Estimates from a network trained on simulations for materials that may not exist (not first-principles results)

compound	method	remark	conduction band lineup (second layer measured from the first layer) [eV]
GaAs1−xPx (x = 0.5625)/GaAs1−xPx (x = 0.25) heterojunction, coherently strained to (001)-oriented GaAs	ML-HSE06 + spin-orbit coupling	this method failed a lab check	-0.12
InAs/ZnS0.25Te0.75 on InP(001)	ML-HSE06 + spin-orbit coupling	this method failed a lab check	1.19
InxAl1−xAs (x = 0.5)/indium phosphide heterojunction, coherently strained to (001)-oriented In0.875Al0.125As	ML-HSE06 + spin-orbit coupling	this method failed a lab check	-0.17
GaAs1−xPx (x = 0.75)/aluminum phosphide heterojunction, coherently strained to (001)-oriented In0.3125Ga0.6875As	ML-HSE06 + spin-orbit coupling	this method failed a lab check	-0.30